A fitted model's guesses (not first-principles results):

PtSi(011) (Pnma) deposited on Ho(10-10) (P63/mmc)
functional: ML-r2SCAN+rVV10
remark: this method failed a lab check
work of separation per unit area: 3.7 J/m^2

La2OS2 (Ibam, no. 72)
functional: ML-DFT-r2SCAN
m_e*: 0.6 mₑ

(010) Ru7PtO16 surface (Immm, no. 71)
functional: ML-RPBE
O adsorption energy (RPBE): 1.7 eV

Si3Tc6Sb3Mo2Os2 (Pmma)
functional: ML-DFT-r2SCAN
bulk resistivity at room temperature: 38 μΩ·cm

AlAcN2 (P-4m2)
functional: ML-DFT-PBEsol
predicted band gap: 0.6 eV

amorphous C54W40N6 oxide
functional: ML-DFT-r2SCAN
remark: a learned potential made the glass
total dielectric constant (electronic + ionic): 8

SrRh2InGe (P4/nmm, no. 129)
functional: ML-DFT-r2SCAN
ħω_p: 4.0 eV

Sm2H6C2O (Pc)
functional: ML-DFT-HSE06
remark: 4f levels left out
predicted band gap: 3.4 eV

Y3MgZn3In6Pd3Rh3 (F-43m, no. 216)
functional: ML-DFT-r2SCAN
modulus of rigidity (G): 33 GPa

Sn6In2O9 (P-31m, no. 162)
functional: ML-DFT-HSE06
predicted band gap: 1.8 eV

GaN(0001) covered by Co2Si
functional: ML-r2SCAN with HSE06 band edges
remark: this method failed a lab check
n-type Schottky barrier height: 1.0 eV

RbLi3Bi2O5 (P-1), (01-2) surface
functional: ML-r2SCAN+U
E_vac − E_VBM: 4.7 eV